Machine-learning estimates, not calculations

We ran estimated HSE06 on a single Na atom replacing Hf directly beside the Co_i defect in monoclinic HfO2 in P21/c (remark: shallow levels aren't counted) and found that its transition level below conduction band (+2/0) is 4.71 eV.